Approximate values from a learned model for known or invented materials (not calculations)

compound	symmetry	method	remark	lower limit of lattice thermal conductivity [W/(m·K)]
Zr$_3$Sc$_6$TaFe$_{17}$	P6/mmm	ML-DFT (r2SCAN)	probably metallic, and in good metals electrons carry most of the heat	1.11
SrCo$_3$V$_2$O$_8$(OH)$_2$	R$\bar{3}$m	ML-r2SCAN+U	-	1.37
BaAlSnF	P4/nmm	ML-DFT (r2SCAN)	probably metallic, and in good metals electrons carry most of the heat	0.533
NiSnSe	P2$_1$/c	ML-DFT (r2SCAN)	probably metallic, and in good metals electrons carry most of the heat	0.759
ordered Zr$_{2.5}$Ti$_{0.5}$Rh$_2$	P4/mmm	ML-DFT (r2SCAN)	probably metallic, and in good metals electrons carry most of the heat	0.739
InGa2Sn4	Cmmm	ML-DFT (r2SCAN)	probably metallic, and in good metals electrons carry most of the heat	0.358
IrMoTe$_3$F	P3m1	ML-r2SCAN+rVV10	-	0.472
ZrPt$_4$As$_3$	P4/mmm	ML-DFT (r2SCAN)	probably metallic, and in good metals electrons carry most of the heat	0.549
SrSn$_7$	Fm$\bar{3}$m	ML-DFT (r2SCAN)	probably metallic, and in good metals electrons carry most of the heat	0.402
Ca$_4$Ag$_2$Ti	R$\bar{3}$m	ML-DFT (r2SCAN)	probably metallic, and in good metals electrons carry most of the heat	0.461
CrAu$_9$Cu$_2$	P4/mmm	ML-DFT (r2SCAN)	probably metallic, and in good metals electrons carry most of the heat	0.497
ScPd2InGa2	P-3m1	ML-DFT (r2SCAN)	probably metallic, and in good metals electrons carry most of the heat	0.692
Pr$_2$Cr$_2$C$_3$	C2/m	ML-DFT (r2SCAN)	probably metallic, and in good metals electrons carry most of the heat	1.07
Y$_5$Ti$_2$Nb$_4$Rh$_{24}$	P3m1	ML-DFT (r2SCAN)	probably metallic, and in good metals electrons carry most of the heat	0.99
Sr$_2$CoPtN	P$\bar{3}$m1	ML-DFT (r2SCAN)	probably metallic, and in good metals electrons carry most of the heat	0.626
Ca2Au4GaPt3	P-4m2	ML-DFT (r2SCAN)	probably metallic, and in good metals electrons carry most of the heat	0.448